Formula & Space group & Functional & Result \\
\hline
(201) CaAgSb$_2$ surface & P4/mmm & ML-r2SCAN+rVV10 & surface energy 0.65 J/m2 \\
Li2AcPO & Cmcm & ML-r2SCAN & formation energy -1.93 eV/atom \\